Calculated results with some random noise added

monoclinic HfO2 (P21/c), Al on Hf's site next to Sn on Hf's site
functional: approximate HSE06 hybrid DFT
pairing energy ((Al$_{\mathrm{Hf}}$–Sn$_{\mathrm{Hf}}$)′′′ from Al$_{\mathrm{Hf}}$′ + Sn$_{\mathrm{Hf}}$′′, > 0 is attractive): 0.03 eV